Estimates from a network trained on simulations for known or invented materials (not calculations)

Task: estimate the ML-r²SCAN+rVV10 result for Ce(001) bonded to orthorhombic perovskite-type CaTiO3(100) (remark: this method failed a lab check).
Answer: reversible work per unit area to separate the interface into two free surfaces 1.93 J/m²

Q: What does ML-r²SCAN+rVV10 give for V(110) bonded to rock salt-type ScN(001) (remark: this method failed a lab check)?
A: The reversible work per unit area to separate the interface into two free surfaces is 2.42 J/m².